Estimates for ideal, clean interfaces

Within surrogate r²SCAN+rVV10, a Ba3P4(110)/GaSb(110) junction is found to have an interfacial work of separation of 0.6 J m-2.
Within surrogate r²SCAN+rVV10, Pm-3m RuAl(111) on Pm-3m ScRh3(111) is found to have an interfacial work of separation of 4.1 J m-2.
a GdSb(100)/TaN(11-20) [P-62m] junction was studied in surrogate r²SCAN+rVV10, where its interfacial work of separation equals 1.9 J m-2.
a Hf3AlN(010)/AuZn(100) junction was studied in surrogate r²SCAN+rVV10, where its interfacial work of separation equals 4 J m-2.